A fitted model's guesses for possibly hypothetical materials (not first-principles results):

crystal & theory & estimated energy gap [eV] \\
\hline
kesterite Li2CuPS4 & ML-DD-r2SCANH with spin-orbit coupling & 3.8 \\